Estimates, from a fitted model

# ML-estimated heat of formation [eV atom⁻¹]; ML-estimated temperature of fusion [K]; ML-estimated compression modulus [GPa]; ML-estimated hardness [HV]
MnK6O4 -1.49, 1048, 38, 166
ErAsO4 -2.72, 1948, 140, 675
Al2NiSe4 -0.88, 1395, 39, 305
BiN 0.37, 1049, 76, 328
EuAs2O4 -2.07, 1018, 39, 313
MgH8Br2O4 -1.25, 559, 23, 80
Ba0.5Sr0.5O -2.94, 2293, 80, 415
Ca6Mg23 (Fm-3m) -0.08, 899, 33, 180
PRh4 (P-421c, no. 114) -0.37, 1668, 240, 501
ScSb3 -0.53, 1115, 59, 210
TiBa2Si2 -0.51, 1431, 38, 388
NaH2IO -1.20, 579, 16, 70
Ni7Sn -0.13, 1517, 180, 347
TiTe2Ge (Fm-3m, no. 225) -0.60, 1138, 44, 225
C2Cd 0.65, 1077, 77, 527
CsPbBr1.17Cl1.83 -1.57, 795, 18, 45.4
Li3ScCl6 -2.24, 805, 23, 125
Ni3Se8 -0.27, 898, 71, 297
Pt2Co (Pnnm, no. 58) -0.10, 1741, 240, 217
Cs(LiS)2 -1.36, 1080, 24, 136
Cs2PdF4 -2.43, 905, 22, 134
Zn3In24Yb -0.10, 493, 45, 98
InF -1.80, 653, 24, 148
LaGe3 -0.58, 1374, 67, 224
LuAl5 -0.28, 1290, 80, 339
Nb5Pb3 -0.04, 1662, 130, 339
TiGe -0.68, 1821, 130, 856
ZnAsH3O5 -1.38, 774, 44, 266
HfAs1.88Ga1.12 -0.72, 1388, 100, 535
Ge2Cr2S5 -0.65, 1161, 54, 330
Rh0.81W2.19 0.00, 2449, 320, 992
Rh2In2V6Nb -0.21, 1637, 180, 555